Approximate values: calculated results with some random noise added.

The approximate r²SCAN+rVV10 with HSE06 band edges number for the VBO (WSe2 − In2Se3-tet) of 1L-In2Se3-tet/1L-WSe2 (remark: this method failed a lab check: barrier for holes) is 0.8 eV.
Based on approximate HSE06, the interfacial segregation energy relative to bulk Si0.5Ge0.5 for the Si0.5Ge0.5/Ge(001) interface containing O interstitials (1.55×10¹⁴ atoms/cm²) (remark: the alloy is an ordered stand-in) is estimated at -0.02 eV.
The VBO (PtSTe − PtSeS) that approximate r²SCAN+rVV10 with HSE06 band edges assigns to 1L-PtSeS/1L-PtSTe (remark: this method failed a lab check: barrier for holes) is 1.24 eV.
Note on Ga for Si in plane 5 (site 1, with 1 Ge and 3 Si as neighbours) at a contact of amorphous Ti0.33(Si,Ge)0.67 on Si0.5Ge0.5, sample 4: E_seg (bulk → site) with approximate HSE06+SOC is -0.32 eV.
